Cs2PbHgCl6 [I4/m, No. 87] | ML-r²SCAN+U+rVV10 shifted to the HSE06 gap | n(0): 1.94
Si11H8ClN3O [P-1, No. 2] | ML-r²SCAN+rVV10 shifted to the HSE06 gap | n(0): 2.25
K3IF2 [P21/m, No. 11] | ML-r²SCAN+rVV10 shifted to the HSE06 gap | n(0): 1.596
Li3B3Te2O12 [Ia-3d, No. 230] | ML-r²SCAN shifted to the HSE06 gap | n(0): 1.73
GeAs2Se4 [P42/m, No. 84] | ML-r²SCAN shifted to the HSE06 gap + SOC | n(0): 2.95
AgPd(IO3)3 [P-1] | ML-r²SCAN shifted to the HSE06 gap | n(0): 2.12
KTm(SO4)2 [P21/m, No. 11] | ML-r²SCAN shifted to the HSE06 gap | n(0): 1.61
LiHfF5 [C2/c] | ML-r²SCAN shifted to the HSE06 gap | n(0): 1.452